# Surrogate-model predictions for known or invented materials (not calculations)

According to ML-r2SCAN+rVV10, LiGaSe2 in P3m1 (remark: without LO-TO splitting) has a highest optical phonon frequency at Γ of 404 1/cm.
At the ML-r2SCAN+rVV10 level, LaAg4BiTe5 in R-3 (remark: without LO-TO splitting) shows a highest optical phonon frequency at Γ of 151 1/cm.